## LiGaSe2 (Pna21), Ga on Li's site
ML-r²SCAN with HSE06 band edges results
remark: further charges may be stable
transition level ε(+1/0) measured from the VBM: 1.95 eV